These calculated values have been blurred a little, so none is exact

crystal & space group & system & theory & remark & result \\
\hline
o-hafnium(IV) oxide & No. 29 & complex formed by H at an interstitial site and H at an interstitial site & approximate hybrid DFT (HSE06) & - & binding energy (positive if they attract) (H_i(+1) + H_i(+1) → H_i–H_i(+2)) 0.03 eV \\
β-Ga2O3 & C2/m & Cl on O's site next to N on O's site & approximate hybrid DFT (HSE06) & - & binding energy (positive if they attract) (between neutral defects) 2.43 eV \\
4H-SiC & P63mc & Mg on Si's site next to a vacancy of C & approximate hybrid DFT (HSE06) & - & binding energy (positive if they attract) (between neutral defects) 5.09 eV \\
wurtzite gallium mononitride & - & complex formed by Li at an interstitial site and Al on the Ga site & approximate hybrid DFT (HSE06) & - & binding energy (positive if they attract) (Fermi level at mid-gap) 0 eV \\
indium gallium zinc oxide (InGaZnO4) & No. 10 & complex formed by N on the O site and F on the O site, ordered alloy phase & approximate hybrid DFT (HSE06) & the host may rearrange around N_O(+2) & binding energy (positive if they attract) (F_O(+1) + N_O(+2) → F_O–N_O(+3)) -0.78 eV \\
bixbyite diindium trioxide & No. 206 & complex formed by an O interstitial and Hf on the In site & approximate hybrid DFT (HSE06) & - & binding energy (positive if they attract) (Hf_In(+1) + O_i(+1) → Hf_In–O_i(+2)) 0.18 eV \\
corundum (aluminum(III) oxide) & - & complex formed by Hf on the Al site and C on the O site & approximate hybrid DFT (HSE06) & - & binding energy (positive if they attract) (C_O(-2) + Hf_Al(+1) → C_O–Hf_Al(-1)) 2.14 eV \\
monoclinic zirconium(IV) oxide & No. 14 & complex formed by Mg on the Zr site and Mg on the Zr site & approximate hybrid DFT (HSE06) & the host may rearrange around Mg_Zr–Mg_Zr(0) & binding energy (positive if they attract) (Mg_Zr(0) + Mg_Zr(0) → Mg_Zr–Mg_Zr(0)) 1.48 eV \\
rutile germanium(IV) oxide & No. 136 & complex formed by Si on the Ge site and Si on the Ge site & approximate hybrid DFT (HSE06) & - & binding energy (positive if they attract) (Fermi level at mid-gap) 0.07 eV \\
cubic scandium sesquioxide & No. 206 & complex formed by a Sc vacancy defect and Al on the Sc site & approximate hybrid DFT (HSE06) & the host may rearrange around Al_Sc–v_Sc(+1); the host may rearrange around v_Sc(+1) & binding energy (positive if they attract) (Al_Sc(0) + v_Sc(+1) → Al_Sc–v_Sc(+1)) 0.45 eV \\
rutile tin(IV) oxide & No. 136 & complex formed by a Sn vacancy defect and Ta on the Sn site & approximate hybrid DFT (HSE06) & Ta_Sn–v_Sn can rearrange into a lower defect; v_Sn can rearrange into a lower defect & binding energy (positive if they attract) (Ta_Sn(+1) + v_Sn(-3) → Ta_Sn–v_Sn(-2)) 2.4 eV \\
h-BN & P63/mmc & B on N's site next to C on N's site & approximate hybrid DFT (HSE06) & B_N–C_N(-3) may not be converged & binding energy (positive if they attract) (Fermi level at the conduction band's bottom) -1.77 eV \\